Predictions of a model fitted to DFT for possibly hypothetical materials (not first-principles results):

Formula & Symmetry & Method & Shear modulus [GPa] \\
\hline
KLiTi2Sn2Ge2Te11 & P-1, triclinic & ML-r2SCAN & 10 \\